{"compound": "BaCoTe2S", "space_group": "R-3m", "method": "ML-r2SCAN meta-GGA", "ΔHf [eV/atom]": -0.91}
{"compound": "FeNi2Zn", "space_group": "Pmma", "system": "(001) facet", "method": "ML-r2SCAN meta-GGA", "E_surf [J/m²]": 1.59}
{"compound": "Fm-3m Rb2Te(111) grown on F-43m BN(100), coincidence cell 2", "method": "ML-r2SCAN+rVV10", "remark": "this method failed a lab check", "interfacial work of separation [J/m²]": 0.46}
{"compound": "Li3BO3", "space_group": "P21/c", "system": "Li-site Cu, in the growth that favours it most", "method": "ML-r2SCAN with HSE06 band edges", "remark": "further charges may be stable", "formation energy for EF in the middle of the band gap [eV]": 1.11}
{"compound": "LiMg2GaTe4", "space_group": "I-42m", "system": "(001) facet", "method": "ML-r2SCAN+rVV10", "IP [eV]": 5.86}
{"compound": "Ga3TlP4", "space_group": "I-42m", "system": "interstitial H", "method": "an ML model of the study of a defect (r2SCAN, against HSE06's band edges)", "remark": "further charges may be stable", "defect formation enthalpy at mid-gap EF under the growth conditions most favourable to the defect [eV]": 1.78}
{"compound": "Ni2Si contact on AlGaN2(000-1)", "method": "ML-r2SCAN meta-GGA", "areal energy density of the interface [J/m²]": 2.22}
{"compound": "Ba(110) deposited on SnO2(110) (rutile structure)", "method": "ML-r2SCAN+rVV10 with HSE06 band edges", "Schottky barrier Φn [eV]": -0.73}
{"compound": "Si0.6875Ge0.3125/Hg0.125Zn0.875S0.0625Se0.9375 heterostructure, (110) orientation, at the in-plane lattice constant of Ge", "method": "ML-HSE06 with spin–orbit coupling", "remark": "this method failed a lab check", "valence band step from Hg0.125Zn0.875S0.0625Se0.9375 to Si0.6875Ge0.3125 [eV]": 0.90}
{"compound": "Cd8Ga8AsP7S8", "space_group": "P1", "system": "P-site O", "method": "ML-r2SCAN+rVV10 with HSE06 band edges", "remark": "further charges may be stable", "donor level (+/0) above Ev [eV]": 1.48}
{"compound": "BaSnO3/PbZr0.25Ti0.75O3 heterostructure, (001) orientation, at the in-plane lattice constant of PbTiO3", "method": "an ML model of a dielectric-dependent hybrid with spin–orbit coupling", "remark": "this method failed a lab check", "conduction band step from BaSnO3 to PbZr0.25Ti0.75O3 [eV]": 0.43}
{"compound": "BaZr4Te8", "space_group": "R-3m", "method": "ML-r2SCAN+rVV10", "bulk modulus B [GPa]": 27.8}
{"compound": "P4/nmm LiOH(001)/P63/mmc MoSe2(0001) heterointerface", "method": "ML-r2SCAN+rVV10 with HSE06 band edges", "valence band step from MoSe2 to LiOH [eV]": -1.03}
{"compound": "Ca in Pd at 600 K", "method": "ML-r2SCAN meta-GGA", "grain boundary segregation free energy [eV]": -0.56}
{"compound": "melt-quenched amorphous Si27S50Se23", "method": "ML-r2SCAN+rVV10", "remark": "a learned potential made the glass", "mass density ρm [g/cm^3]": 2.41}
{"compound": "KAuF4", "space_group": "C2/c", "system": "K monovacancy", "method": "ML-HSE06 hybrid DFT", "remark": "further charges may be stable", "acceptor level (0/-) above Ev [eV]": 0.76}